{"formula": "SrPtGe2Si", "sg": "I4mm", "xc": "ML-r2SCAN", "B [GPa]": 95}
{"formula": "orthorhombic In₄O₉Y₂", "sg": "Pbam, No. 55", "xc": "ML-r2SCAN", "B [GPa]": 148}
{"formula": "monoclinic NbPd₈Zn₂", "sg": "C2/m, No. 12", "xc": "ML-r2SCAN", "B [GPa]": 175}
{"formula": "Nb2Pt9Ag", "sg": "P4/mmm", "xc": "ML-r2SCAN", "B [GPa]": 247}
{"formula": "Sr2ZnF6", "sg": "Cmce", "xc": "ML-r2SCAN", "B [GPa]": 73}
{"formula": "MgNb2Co3", "sg": "P4/mmm", "xc": "ML-r2SCAN", "B [GPa]": 129}
{"formula": "Sc5IrAl4", "sg": "P4/mmm", "xc": "ML-r2SCAN", "B [GPa]": 93}
{"formula": "tetragonal Ge₂La₃Zn", "sg": "P4/mmm, No. 123", "xc": "ML-r2SCAN", "B [GPa]": 57}